# Estimates from a network trained on simulations for materials that may not exist (not calculations)

Compound	Symmetry	Case	Functional	Ionization potential [eV]
monoclinic C₂Ta₂O₇ (100) surface	C2/c, No. 15	-	ML-r2SCAN+rVV10	7.34
tetragonal CsI₂ (001) surface	I4/mmm, No. 139	-	ML-r2SCAN+rVV10	5.99
monoclinic Gd₅Lu₃Ta₇Al₇O₃₃ (102̄) surface	P2₁, No. 4	-	ML-r²SCAN	3.55
triclinic ordered MgAl₀.₅Ga₁.₅CN₄ (101̄) surface	P1̄, No. 2	-	ML-r²SCAN	5.11
orthorhombic CsZnPuSe₃ (310) surface	Cmcm, No. 63	-	ML-r2SCAN+rVV10	4.08
monoclinic AcAlN₂ (001) surface	P2₁/c, No. 14	-	ML-r2SCAN+rVV10	3.27
orthorhombic Al₁₈HgC₈Se₅S₇ (010) surface	Fdd2, No. 43	-	ML-r2SCAN+rVV10	5.71
orthorhombic Ca₃Ga₁₀Ge₂Se₄S₆ (100) surface	Iba2, No. 45	-	ML-r2SCAN+rVV10	4.94
rhombohedral Bi₂Se₂S (0001) surface	R3̄m, No. 166	-	ML-r2SCAN+rVV10	6.05
monoclinic RaIn₄Se₇ (111̄) surface	C2/c, No. 15	-	ML-r²SCAN	5.67
orthorhombic AuF₃ (001) surface	Pmma, No. 51	-	ML-r²SCAN	8.94
monoclinic Li₃Ga₂O₃(BO₃)	P2/m, No. 10	(102) surface plane	ML-r²SCAN	5.79
Gd3Mn2Nb3IrO15	P21/m	(112) surface	ML-r2SCAN+U	4.94
tetragonal Ca₈AuP₅ (100) surface	I4̄, No. 82	-	ML-r²SCAN	3.61
tetragonal Zn₄AsS₂Br (101) surface	I4̄2m, No. 121	-	ML-r²SCAN	5.92
monoclinic Cd₇AgIn₁₆Br₃₂ (101̄) surface	C2/m, No. 12	-	ML-r²SCAN	5.36
K3SbS4	Pnma	(010) surface	ML-r²SCAN	4.55
monoclinic MoS₄ (111̄) surface	C2/c, No. 15	-	ML-r2SCAN+rVV10	5.27
monoclinic AgNbO₃ (311) surface	C2/m, No. 12	-	ML-r²SCAN	6.58
hexagonal GaAs (112̄0) surface	P6₃mc, No. 186	-	ML-r2SCAN+rVV10	5.19
rhombohedral Ba₄PbO₆ (0001) surface	R3̄c, No. 167	-	ML-r²SCAN	3.62
spinel Mg₂GeO₄ (331) surface	-	-	ML-r2SCAN+rVV10	6.60
rhombohedral Bi₆IrO₁₂ (0001) surface	R3̄, No. 148	-	ML-r²SCAN	5.20
MgNiPd3O8	R-3m	(0001) surface	ML-r²SCAN	5.45